Surrogate-model predictions

{"formula": "GaSb", "case": "S_int carrying total charge -2, zinc-blende", "xc": "surrogate r2SCAN", "rate-limiting migration barrier [eV]": 1.14}
{"formula": "zircon, ZrSiO4", "case": "N in interstitial configuration with charge +1", "xc": "surrogate HSE06", "kinetic barrier to long-range diffusion [eV]": 2.08}
{"formula": "polar orthorhombic HfO2", "case": "+4 state of interstitially diffusing Ru", "xc": "ML-HSE06", "diffusion barrier [eV]": 3.25}
{"formula": "BAs", "case": "vacancy-assisted Hf on B sites (with V_B) in charge state -4, zinc-blende", "xc": "ML-r2SCAN", "rate-limiting migration barrier [eV]": 3.72}